{"formula": "CaCd7I16", "sg": "P63mc", "xc": "ML-r²SCAN and r²SCAN+rVV10", "static permittivity": 9.1}
{"formula": "Y/amorphous ZrO₂ interface", "xc": "ML-r²SCAN", "remark": "a learned potential made the glass", "unrelaxed work of separation [J/m²]": 4.84}